Within ML-r2SCAN+U, monoclinic CrAlMn2B3H2O10 [#15] is found to have a shear modulus μ of 74 GPa.
monoclinic Sc4Mg2La4Na6Se17 [#12] was studied in ML-hybrid DFT (HSE06), where its predicted E_gap equals 2.36 eV.
The (111) surface of CaSc2Se4 [P2/m] was studied in ML-DFT (r2SCAN), where its valence band maximum below the vacuum level equals 5.46 eV.
monoclinic Eu3Si2As4 (10-1) [#14] was studied in ML-r2SCAN+rVV10, where its specific surface energy equals 0.83 J/m².
Ca2Au4GaRh3 [P-4m2] was studied in ML-DFT (r2SCAN), where its incompressibility equals 117 GPa.
Within ML-hybrid DFT (HSE06), orthorhombic CdMgI4 [#63] is found to have a predicted E_gap of 3.11 eV.
Pb(111) on Li2O(111) (antifluorite structure) was studied in ML-r2SCAN+rVV10 (remark: this method failed a lab check), where its work of separation W_sep equals 0.36 J/m².
Within ML-r2SCAN, quasi-harmonic to first order, Gd2MgTe4 [Fd-3m] is found to have an average linear CTE at 300 K (r2SCAN) of 7.8 ×10⁻⁶ K⁻¹.
Within ML-DFT (r2SCAN), tetragonal NiCoNb4 [#124] is found to have a ρ(300 K) of 92 μΩ·cm.
Within ML-r2SCAN with HSE06 band edges, a holmium dopant on a cadmium site (HoCd) in rhombohedral Zn4CdSe5 [#160] (under the most favorable growth conditions for the defect) (remark: further charges may be stable) is found to have a formation energy with the Fermi level at midgap of 0.79 eV.
the ZrIr3/AlSb(001) interface was studied in ML-DFT (r2SCAN), where its γ_int equals 0.57 J/m².
Within ML-DFT (r2SCAN), orthorhombic CuRhZr [#65] is found to have a shear modulus μ of 51 GPa.
the AlAsSb (Sb fraction 0.4375)/In0.6875Al0.3125As0.125P0.875 heterojunction on a (001) InAs substrate was studied in ML-HSE06+SOC (remark: this method failed a lab check), where its VBO (AlAs0.5625Sb0.4375 relative to In0.6875Al0.3125As0.125P0.875) equals 0.27 eV.
Within ML-DFT (r2SCAN), orthorhombic SrRa3O4 (041) [#65] (from the bulk band edges) is found to have a valence band maximum below the vacuum level of 2.92 eV.
A lithium dopant on a cadmium site (LiCd) in cubic BeCd3Se4 [#215] was studied in ML-r2SCAN+rVV10 with HSE06 band edges (remark: further charges may be stable), where its transition level ε(0/−1) measured from the VBM equals 0.25 eV.
Within ML-r2SCAN+rVV10, a Sr(111) coating on ZrN(110) (rock salt type) (remark: this method failed a lab check) is found to have a work of separation W_sep of 2.19 J/m².